A fitted model's guesses for possibly hypothetical materials

formula	symmetry	case	theory	median mean free path of heat-carrying phonons [nm]
H16Ta2ON8	R-3	at 300 K	ML-r2SCAN meta-GGA	21